Within ML-r2SCAN, HfMnZn2SbRu (space group #216) is found to have a formation energy with spin-orbit coupling of -0.26 eV/atom. Within ML-r2SCAN, intermetallic YHg2 (space group #191) is found to have a formation energy with spin-orbit coupling of -0.52 eV/atom. intermetallic GdIr2Sn (space group #194) was studied in ML-r2SCAN, where its formation energy with spin-orbit coupling equals -0.62 eV/atom. Within ML-r2SCAN, intermetallic InCo2Ru3 (space group #123) is found to have a formation energy with spin-orbit coupling of 0.16 eV/atom.